{"formula": "ScWAs₃", "sg": "Pmn2₁, #31", "xc": "ML-r2SCAN+rVV10", "E_f [eV per atom]": -0.55}
{"formula": "KNpH₂Br₈", "sg": "P1̄, #2", "xc": "ML-hybrid DFT (HSE06)", "predicted band-gap energy [eV]": 1.98}
{"formula": "Cu₂ZnSnS₄ (CZTS)", "sg": "I4̄, #82", "case": "copper vacancy defect", "xc": "ML-hybrid DFT (HSE06)", "remark": "further charges may be stable", "charge-state transition level (−/0) referenced to the VBM [eV]": 0.05}
{"formula": "ordered Sc₀.₅Al₀.₅N", "sg": "Pmc2₁, #26", "case": "gallium incorporated on the aluminum sublattice", "xc": "ML-DD-RSH-CAM", "remark": "further charges may be stable", "charge-state transition level (−/0) referenced to the VBM [eV]": 4.54}
{"formula": "MgNb₂Ir₃", "sg": "P4/mmm, #123", "case": "(001) facet", "xc": "ML-RPBE", "nitrogen adsorption energy calculated with the RPBE functional [eV]": -0.41}
{"formula": "KClO₃ (potassium chlorate)", "sg": "R3, #146", "xc": "ML-hybrid DFT (HSE06)", "predicted band-gap energy [eV]": 6.86}
{"formula": "Mg2CuAu4Sn", "sg": "R-3m", "case": "(0001) surface", "xc": "ML-RPBE", "adsorption energy of N₂ calculated with the RPBE functional [eV]": 1.62}
{"formula": "TlFe/a-ZrO₂ interface", "xc": "ML-DFT (r2SCAN)", "remark": "a learned potential made the glass", "work of separation with slabs frozen at the interface geometry [J/m²]": 0.30}
{"formula": "SrCa₄CuN₃", "sg": "Cmcm, #63", "case": "(001) facet", "xc": "ML-DFT (r2SCAN)", "surface formation energy [J/m²]": 0.68}
{"formula": "La₂Ti₄O₁₁", "sg": "Fmm2, #42", "xc": "ML-r2SCAN+U, with HSE06's ε∞", "static dielectric constant κ": 49.4}
{"formula": "Fm-3m HfB12(100) on Fm-3m Cu(100), fit 2", "xc": "ML-r2SCAN+rVV10", "remark": "this method failed a lab check", "work of interfacial separation [J/m²]": 3.25}
{"formula": "BaCsAuGeSe4", "sg": "C2", "xc": "ML-r2SCAN and r2SCAN+rVV10", "high-frequency dielectric constant": 5.48}
{"formula": "In₀.₁₈₇₅Al₀.₁₈₇₅Ga₀.₆₂₅N/AlSb heterojunction grown on In₀.₁₂₅Al₀.₈₇₅N(101̄0)", "xc": "ML-HSE06 with spin–orbit coupling", "remark": "this method failed a lab check", "valence-band offset (In₀.₁₈₇₅Al₀.₁₈₇₅Ga₀.₆₂₅N minus AlSb) [eV]": -1.51}
{"formula": "Ti₂Al₄C₅", "sg": "R3̄m, #166", "xc": "ML-DFT (r2SCAN)", "average linear thermal expansion coefficient at 300 K [×10⁻⁶ K⁻¹]": 6.8}
{"formula": "Hf(0001)/1L MoTe₂ junction", "xc": "ML-r2SCAN+rVV10 with HSE06 band edges", "remark": "this method failed a lab check", "φBn [eV]": 0.61}
{"formula": "Cu₅Si (pentacopper silicide)", "sg": "C2/m, #12", "xc": "ML-DFT (r2SCAN)", "ħω_p [eV]": 7.56}
{"formula": "Sr₂B₂O₅(001) with an InPS₄(100) overlayer, coincidence cell 2", "xc": "ML-r2SCAN+rVV10 with HSE06 band edges", "valence-band offset (InPS₄ minus Sr₂B₂O₅) [eV]": 0.27}
{"formula": "ZrAl₄VTe₄S₄", "sg": "P6₃/mmc, #194", "xc": "ML-DFT (r2SCAN)", "remark": "without LO-TO splitting", "highest Γ-point phonon frequency [1/cm]": 495}
{"formula": "Li₂UAl₆Se₂O₂₀", "sg": "R3m, #160", "xc": "ML-DFT (r2SCAN)", "remark": "without LO-TO splitting", "highest Γ-point phonon frequency [1/cm]": 917}
{"formula": "C₄₀H₂₈N₂NiO₆", "sg": "P1̄, #2", "xc": "ML-r2SCAN+rVV10", "CBM effective mass [m_e]": 6.7}
{"formula": "KNbO₃/Sr₀.₅Pb₀.₅TiO₃ heterojunction grown on GdScO₃(001)", "xc": "an ML model of a dielectric-dependent hybrid with spin–orbit coupling", "remark": "this method failed a lab check", "conduction-band offset (Sr₀.₅Pb₀.₅TiO₃ minus KNbO₃) [eV]": 0.60}
{"formula": "crystalline Ta₃HfN₄/a-HfSiO₄ interface, with 4.5 O/nm² at the interface", "xc": "ML-DFT (r2SCAN)", "remark": "a learned potential made the glass", "work of separation with slabs frozen at the interface geometry [J/m²]": 3.25}
{"formula": "amorphous Mo-Fe-Ta-B alloy (10 at.% Fe, 8 at.% Ta and 6 at.% B, balance Mo)", "xc": "ML-DFT (r2SCAN)", "remark": "a learned potential made the glass; the modulus is about 15% above a fully relaxed glass's", "E [GPa]": 167}
{"formula": "Y₂Ga₂Au", "sg": "Immm, #71", "xc": "ML-DFT (PBEsol)", "E_f [eV per atom]": -0.77}
{"formula": "Zn2Ga2Ag2IrPd", "sg": "P4mm", "xc": "ML-DFT (r2SCAN)", "predicted band-gap energy [eV]": 0.00}
{"formula": "Ti₂NiPdCu₂In₂", "sg": "P4̄m2, #115", "xc": "ML-DFT (r2SCAN)", "ħω_p [eV]": 3.02}
{"formula": "CuAlF₆", "sg": "P4₂/mcm, #132", "xc": "ML-r2SCAN+rVV10", "E_f [eV per atom]": -2.72}
{"formula": "NbH2 on 4H-SiC(0001)", "xc": "ML-DFT (r2SCAN)", "interfacial energy [J/m²]": 1.25}
{"formula": "Mn₂Ge₂O₇", "sg": "C2/m, #12", "xc": "ML-DFT (r2SCAN)", "remark": "without LO-TO splitting", "highest Γ-point phonon frequency [1/cm]": 932}
{"formula": "Pd₂Si(101̄1)/Pt₃Sn(111) interface", "xc": "ML-r2SCAN+rVV10", "remark": "this method failed a lab check", "work of separation (WoS) [J/m²]": 2.76}
{"formula": "a-Si-Mg-O (cation ratio Si:Mg = 64:36)", "xc": "ML-hybrid DFT (HSE06)", "remark": "a learned potential made the glass", "predicted bandgap energy with band tails included [eV]": 5.49}
{"formula": "Cu(001) on VSi2(0001) (C40 structure)", "xc": "ML-r2SCAN+rVV10", "remark": "this method failed a lab check", "work of separation (WoS) [J/m²]": 3.35}